## Ca3SnSe4 (R-3m)
ML-DFT (r2SCAN) results
shear modulus of elasticity: 32.8 GPa

## FrHgRaSb (R-3m, rhombohedral), (10-11)-oriented surface, from the bulk band edges
ML-hybrid DFT (HSE06) results
ionisation energy: 2.77 eV

## Ni2TaTi3 (P4/mmm, tetragonal)
ML-DFT (r2SCAN) results
Drude plasma frequency: 3.96 eV

## lanthanum scandate (010)–lanthanum(111) interface
ML-r2SCAN+rVV10 with HSE06 band edges results
Schottky barrier Φn: 1.70 eV

## Pt(111) on Ta-ended TaN(10−12) (tungsten carbide structure)
ML-r2SCAN+rVV10 results
remark: this method failed a lab check
work of separation (WoS): 5.33 J m⁻²

## 1L zirconium disulfide/gold(110)
ML-r2SCAN+rVV10 with HSE06 band edges results
remark: this method failed a lab check
Schottky barrier Φn: 0.33 eV

## BN (F-43m, cubic), C substitutional on N (C(N))
an ML model of the study of a defect (r2SCAN, against HSE06's band edges, with one trapped carrier's self-interaction removed) results
remark: further charges may be stable
ΔHf of the defect at EF = E_VBM + Eg/2 in its most favorable growth limit: 0.65 eV

## AlHRaSn (P3m1, trigonal)
ML-r2SCAN+rVV10 results
formation energy from the elements: -0.54 eV per atom

## niobium diarsenide (20-1) [C2/m] on a lanthanum aluminate (110) [Pm-3m] substrate
ML-r2SCAN+rVV10 with HSE06 band edges results
remark: this method failed a lab check
Schottky barrier Φn: 1.27 eV

## GeHgS (P3m1, trigonal), (10-19)-oriented surface
ML-r2SCAN+rVV10 results
ionisation energy: 5.08 eV

## InxGa1−xP (x = 0.0625)–AlAs1−xPx (x = 0.0625) heterointerface, pseudomorphic on Al0.25Ga0.75As(110)
ML-HSE06 + SOC results
remark: this method failed a lab check
ΔEc (AlAs0.9375P0.0625 relative to In0.0625Ga0.9375P): -0.05 eV

## amorphous Zn0.8Al0.2Se1.1 deposited on 1L molybdenum ditelluride
ML-r2SCAN with hybrid band edges results
remark: a learned potential made the glass; this method failed a lab check
ΔEc (Zn0.8Al0.2Se1.1 relative to MoTe2): 0.85 eV

## Hf2S7Sb2 (Imm2, orthorhombic)
ML-r2SCAN+rVV10 results
bulk elastic modulus: 30.5 GPa

## Si0.41Ta0.34Y0.14Ti0.11O1.116N0.656 glass
an ML model of a learned potential results
density (d): 5.21 g/cm3

## C2In2Mg (P-3m1, trigonal)
ML-DFT (r2SCAN) results
effective mass (holes): 0.61 m0

## Ta10Ga6Si (P-31m), (21-30) surface
ML-DFT (r2SCAN) results
surface energy γ: 2.51 J m⁻²

## P-3m1 BaMg2P2(10-11) on P-3m1 SrZn2Sb2(0001)
ML-r2SCAN+rVV10 with HSE06 band edges results
ΔEv (BaMg2P2 relative to SrZn2Sb2): -1.00 eV

## Cs2NiPt3Ge4 (C222)
ML-DFT (r2SCAN) results
Drude plasma frequency: 3.48 eV

## AlLaN2 (I-42d, tetragonal)
ML-HSE06+D3 results
estimated band gap: 3.30 eV

## As2S3Sc4 (C2/m, monoclinic), (110)-oriented surface
ML-r2SCAN+rVV10 results
surface energy γ: 0.80 J m⁻²

## Al5BaGe5Ho3 (Cmmm, orthorhombic)
ML-DFT (r2SCAN) results
remark: without LO-TO splitting
highest phonon wavenumber at q = 0 (without LO–TO splitting): 346 1/cm

## Zr5Pb3/c-BN(110)
ML-r2SCAN with HSE06 band edges results
remark: this method failed a lab check
Schottky barrier Φn: 2.90 eV

## In3GaP4 (Cccm), temperature: 300
ML-DFT (r2SCAN) results
directionally averaged lattice thermal conductivity κl at 300 K for a monoisotopic composition (Peierls–Boltzmann equation, r2SCAN): 30.6 W m⁻¹ K⁻¹

## AgCaCeTl2Y3 (Fm-3m, cubic), (100)-oriented surface
ML-RPBE results
RPBE ΔE_ads(*N): -2.38 eV